{"formula": "KRbCdO2", "sg": "C2/c", "xc": "ML-DFT-HSE06", "predicted minimum direct energy gap [eV]": 2.60}
{"formula": "Ba1 Ca3 Cu2", "sg": "I422", "xc": "ML-DFT-r2SCAN", "C_abs/V of a small sphere in water (700–1350 nm) [μm²/μm³]": 5.88}
{"formula": "W(110)/wurtzite-structured GaN(11−20)", "xc": "ML-r2SCAN+rVV10", "remark": "this method failed a lab check", "work of adhesion (lesser of the work of separation and twice the metal surface energy) [J/m2]": 2.88}
{"formula": "K1 Rb2 Se4 Ta1", "sg": "I-42m", "xc": "ML-r2SCAN+rVV10", "ab-plane hole mass [m_0]": 1.49}
{"formula": "Ta2Tl2W3C6", "sg": "Pmm2", "xc": "ML-DFT-r2SCAN", "mean atomic volume [A^3/atom]": 13.5}
{"formula": "Ca3 Ga3 Ge2 Ru1", "sg": "P-62m", "xc": "ML-DFT-r2SCAN", "R(450 nm) [%]": 49.0}
{"formula": "Al1 Co2 Ga1 Ni7 Sc1", "sg": "Pnma", "xc": "ML-DFT-r2SCAN", "plasmonic quality factor −ε1/ε2 at 633 nm": 0.34}
{"formula": "Ga1 O6 Ta1 Zr1", "sg": "I-4", "xc": "ML-DFT-r2SCAN", "energy of cohesion [eV/atom]": 6.75}